Estimated by a model fitted to DFT

According to ML-predicted r2SCAN+rVV10, Cmcm TaB(010) on P42/mnm MoO2(100) has a work of separation of 3.55 J/m².
At the ML-predicted r2SCAN+rVV10 level, a cubic LaTe(100)/rhombohedral NaErS2(0001) junction (remark: this method failed a lab check: work of separation) shows a work of separation of 0.74 J/m².